formula	space group	system	method	remark	result
Lu3Si5/AlP(001) Schottky junction	-	-	ML-r²SCAN with HSE06 band edges	this method failed a lab check	electron barrier 0.3 eV
EuCu11VO4(PO4)3	Cm	-	ML-r2SCAN	-	formation energy -1.5 eV per atom
Sr(NH3)2Cl2	P3	-	ML-HSE06	-	estimated band gap 6.4 eV
Im-3m W(110)/R3c BiAlO3(11-20) stack	-	-	ML-r²SCAN+rVV10 with HSE06 band edges	this method failed a lab check	electron barrier 0.9 eV
LaTiRhAs2	I-4m2	-	ML-r2SCAN	-	formation energy -1.2 eV per atom
Ir2CuB2	P-3m1	(01-12) face	ML-r2SCAN	-	surface energy 1.5 J/m²
V5Ru6Zn	Immm	-	ML-r2SCAN	-	shear modulus 109 GPa
Nb(110)/VC(001)	-	-	ML-r²SCAN+rVV10	this method failed a lab check	work of separation 4.0 J/m²
Hf2IrAs	P2_1	-	ML-HSE06	-	estimated band gap 0.0 eV
melt-quenched amorphous (HfO2)0.595(Ta2O5)0.171(Al2O3)0.095(SiO2)0.139	-	-	ML-r²SCAN+rVV10	a learned potential made the glass	density 7.4 g/cm³
Zn2InAsN4	Pc	-	ML-HSE06	-	electronic permittivity 5.5
Rb5AgO2Te	P4/mmm	-	ML-r²SCAN+rVV10	-	hole mass 2.6 m_e
Si0.875Sn0.125/Si0.78125Ge0.15625Sn0.0625 on GaAs(001)	-	-	ML-HSE06 with spin–orbit coupling	this method failed a lab check	electron barrier from the first layer into the second 0.0 eV
CaMoO4	P-1	-	ML-HSE06	-	estimated band gap 5.3 eV
CaLaC2	Fm-3m	-	ML-r²SCAN+rVV10	-	bulk modulus 73 GPa
Li4GaAsIr2Pd2	I4_1/amd	(100) face	ML-RPBE	-	adsorption energy of O by RPBE -0.5 eV